Machine-learning estimates, not calculations

Q: What does estimated HSE06 give for a Ta–K defect pair (Ta$_{Hf}$–K$_{i}$) in hafnium dioxide (HfO$_{2}$) (space group Pca2$_{1}$, no. 29) (remark: shallow levels aren't counted)?
A: The (2+/+) charge transition level above the VBM is 4.45 eV.